# ML estimates for possibly hypothetical materials

We ran ML-r2SCAN+rVV10 with HSE06 band edges on the Rh(001)–β-NaFeO2-type LiGaO2(100) interface and found that its barrier height ΦBn is 1.98 eV.
We ran ML-r2SCAN+rVV10 on Na2Ga2Te3S (C2) (remark: without LO-TO splitting) and found that its highest Γ-point phonon frequency is 337 1/cm.
We ran ML-r2SCAN meta-GGA on amorphous Ta2O5-La2O3 (50 mol% La2O3, balance Ta2O5) (remark: a learned potential made the glass) and found that its static relative permittivity εr is 21.1.
We ran ML-r2SCAN with HSE06's shift on amorphous Ge31Se41S28 (remark: a learned potential made the glass; this method failed a lab check) and found that its predicted optical band gap (Tauc) is 1.82 eV.